Estimates, from a fitted model

Columns: ML-estimated formation enthalpy per atom [eV/atom]; ML-estimated Young's modulus [gigapascals]; ML-estimated Debye temperature [K]
CuH2Cl2O: -0.89, 30.1, 257
As2FeGe: -0.12, 112, 322
SmTl2: -0.45, 66, 169
Sc2Ta6NiTe6O31: -2.31, 116, 353
Al4Dy: -0.36, 104, 380
K6Ca3Tb4Ge3O18: -2.83, 106, 390
Fe0.9Mg0.1Bi2O4: -1.39, 71, 254
Ce0.72La0.28O1.885: -3.80, 197, 430